Machine-learning estimates, not calculations

ML-estimated r2SCAN+rVV10 run on C2/m TaSb2(20-1)/Cmcm ZrSi2(010) interface finished: W_sep = 2.43 J m-2